Machine-learning estimates, not calculations

With ML-predicted r²SCAN+rVV10, we obtain for CuBSe2(101) covered by ZrRu(110) (remark: this method failed a lab check: work of separation) a work of separation W_sep of 2.36 J m⁻².

With ML-predicted r²SCAN+rVV10, we obtain for CuCrO2(11-20) covered by ThRh3(110) (remark: this method failed a lab check: work of separation) a work of separation W_sep of 2.49 J m⁻².

With ML-predicted r²SCAN+rVV10, we obtain for Ca(110) covered by CoSn2(100) a work of separation W_sep of 2.18 J m⁻².

Calculations on Ta2Ni(211) covered by Pd3Sn(111) with ML-predicted r²SCAN+rVV10 yield a work of separation W_sep of 4.02 J m⁻².

Calculations on PdS2(001) covered by LaCuO3(01-12) with ML-predicted r²SCAN+rVV10 (remark: this method failed a lab check: work of separation) yield a work of separation W_sep of 1.04 J m⁻².

With ML-predicted r²SCAN+rVV10, we obtain for P4/mmm NbIr(110) on Pm-3m SrZrO3(110) (remark: this method failed a lab check: work of separation) a work of separation W_sep of 2.23 J m⁻².

With ML-predicted r²SCAN+rVV10, we obtain for Pm-3m YPt3(111) on C2/m TaTe2(20-1) a work of separation W_sep of 1.25 J m⁻².

Calculations on Fm-3m NiSi2(110) on Pnnm CrB4(100) with ML-predicted r²SCAN+rVV10 yield a work of separation W_sep of 3.66 J m⁻².

With ML-predicted r²SCAN+rVV10, we obtain for YGa2(0001) covered by ZrB2(0001) a work of separation W_sep of 4.2 J m⁻².

Calculations on I41/amd Sn(101) on Pnma TaVO5(100) with ML-predicted r²SCAN+rVV10 (remark: this method failed a lab check: work of separation) yield a work of separation W_sep of 0.39 J m⁻².

Calculations on fcc Co(100) covered by Mo3Ge(100) with ML-predicted r²SCAN+rVV10 yield a work of separation W_sep of 4.59 J m⁻².

Calculations on Hf2Ge(112) covered by HoTl(110) with ML-predicted r²SCAN+rVV10 yield a work of separation W_sep of 2.7 J m⁻².

With ML-predicted r²SCAN+rVV10, we obtain for ZrSe2(0001) covered by fcc Co(111) (remark: this method failed a lab check: work of separation) a work of separation W_sep of 1.18 J m⁻².

Calculations on SrAg5(0001) covered by TaGe2(0001) with ML-predicted r²SCAN+rVV10 yield a work of separation W_sep of 2.12 J m⁻².

With ML-predicted r²SCAN+rVV10, we obtain for P63/mmc Zr3Al3C5(0001) on R-3m RbTmO2(10-14) (remark: this method failed a lab check: work of separation) a work of separation W_sep of 1.52 J m⁻².

Calculations on AlAs(110) covered by BaHfN2(001) with ML-predicted r²SCAN+rVV10 yield a work of separation W_sep of 0.58 J m⁻².